Learned estimates of DFT results for possibly hypothetical materials (not calculations):

crystal, symmetry, functional, result
PuBa2Cs2O6, No. 33, ML-r²SCAN shifted to the HSE06 gap, refractive index at 589 nm 1.9
Co3Ir, Pmmn, ML-r2SCAN, B 233 GPa
Ag2YLu4Tl3O10, No. 166, ML-r²SCANh, estimated lowest direct bandgap 2.9 eV
SrLi2MnTe4, I-42m, ML-r2SCAN, elastic constant C66 13 GPa